Estimates, from a fitted model

# ML-estimated band gap [electron volts]; ML-estimated thermal conductivity κ [W m⁻¹ K⁻¹]; ML-estimated volume per atom [Å³]
Cu3K3S7Zr2 (Pbcn): 1.6, 1.13, 21.4
Ba3ScPS7: 2.6, 0.86, 25.8
Na3Fe2Sb0.97As0.03O6: 2.2, 2.59, 11.31
La4Ti(SeO)4: 0.51, 1.52, 21.2
YbY3(BO3)4: 4.0, 5.5, 11.12
Cd3TlAs2Cl3: 1.9, 0.82, 26.1
Sc0.95Y0.05CuO2 (R-3m): 3.9, 5.4, 12.96
BaCdSiO4: 4.5, 2.10, 14.65